{"compound": "SrAlCu₃O₄", "space_group": "Fmm2, no. 42", "system": "(010) slab, from the bulk band edges", "method": "ML-HSE06", "ionization potential (IP) [eV]": 5.10}
{"compound": "MgFeO₂", "space_group": "P6₃/mmc, no. 194", "system": "(101̄1) slab, from the bulk band edges", "method": "ML-HSE06", "ionization potential (IP) [eV]": 3.71}
{"compound": "Lu₃Au₃Sb₄", "space_group": "I4̄3d, no. 220", "system": "(110) slab, from the bulk band edges", "method": "ML-r²SCAN", "ionization potential (IP) [eV]": 5.04}
{"compound": "AgCdPO₄", "space_group": "Pc, no. 7", "system": "(010) slab, from the bulk band edges", "method": "ML-r²SCAN", "ionization potential (IP) [eV]": 6.56}
{"compound": "Ni₃MnO₄", "space_group": "Pm3̄m, no. 221", "system": "(100) slab, from the bulk band edges", "method": "ML-r2SCAN+U", "ionization potential (IP) [eV]": 4.33}
{"compound": "CoAl₂O₄", "space_group": "P4₁22, no. 91", "system": "(100) slab, from the bulk band edges", "method": "ML-r2SCAN+U", "ionization potential (IP) [eV]": 5.52}
{"compound": "Ca₂ScSbO₆", "space_group": "C2/m, no. 12", "system": "(110) slab, from the bulk band edges", "method": "ML-r²SCAN", "ionization potential (IP) [eV]": 5.02}
{"compound": "C₈H₆Br₂O₄", "space_group": "P2₁/c, no. 14", "system": "(111) slab, from the bulk band edges", "method": "ML-HSE06", "ionization potential (IP) [eV]": 6.56}
{"compound": "Sr₅Te₄S", "space_group": "Immm, no. 71", "system": "(010) slab, from the bulk band edges", "method": "ML-r2SCAN+rVV10", "ionization potential (IP) [eV]": 4.58}
{"compound": "MgZn₂N₂", "space_group": "P3̄m1, no. 164", "system": "(0001) slab, from the bulk band edges", "method": "ML-HSE06", "ionization potential (IP) [eV]": 3.94}
{"compound": "AgBO₂", "space_group": "P6₃/mmc, no. 194", "system": "(112̄2) slab, from the bulk band edges", "method": "ML-r²SCAN", "ionization potential (IP) [eV]": 5.59}
{"compound": "Sr₃S₂OF₃", "space_group": "C2/m, no. 12", "system": "(112̄) slab, from the bulk band edges", "method": "ML-HSE06", "ionization potential (IP) [eV]": 5.17}